Approximate values from a learned model for real and hypothetical materials (not simulated directly).

Calculations on BaRaAs4O12 [P2_1/c] with ML-r2SCAN yield an estimated slope of E_g versus the natural logarithm of volume of -2.56 eV.

Calculations on Y2SnVO6 [P2_1/c] with ML-r2SCAN+U yield an estimated slope of E_g versus the natural logarithm of volume of -2.68 eV.

Calculations on Al2RuVO6 [R3] with ML-r2SCAN+U yield an estimated slope of E_g versus the natural logarithm of volume of 0.77 eV.

With ML-r2SCAN+U, we obtain for Ba2SeF8 [C2/m] an estimated slope of E_g versus the natural logarithm of volume of 0.12 eV.